A fitted model's guesses for real and hypothetical materials.

Compound	Space group	System	Method	Result
Ga3Ge2Y3Zn	I4/mcm, no. 140	-	ML-DFT (r2SCAN)	interband contribution to ε_2 at 1.25 eV 34
P2/c MgWO4(11-1) with a P63/mmc WS2(0001) overlayer	-	-	ML-r2SCAN+rVV10 with HSE06 band edges	conduction band lineup (WS2 measured from MgWO4) -0.3 eV
K2LiVO4	Cmc21	at 300 K	ML-DFT (r2SCAN)	C_V per unit volume 2.1 MJ/(m³ K)
Ca3Ga6LaPd6Sr2	R-3m, no. 166	-	ML-DFT (r2SCAN)	L* value 82